A fitted model's guesses for real and hypothetical materials (not first-principles results).

At the ML-r²SCAN with HSE06 band edges level, nitrogen at the carbon position (NC) in SiC in R3m, rhombohedral (remark: further charges may be stable) shows a (+/0) level relative to the valence band maximum of 2.75 eV.
According to ML-r²SCAN+rVV10 with HSE06 band edges, a barium self-interstitial (Ba_i) in Ba10SrSn5Te4Se2 in Pmn2_1, orthorhombic (remark: further charges may be stable) has a (+/0) level relative to the valence band maximum of 0.85 eV.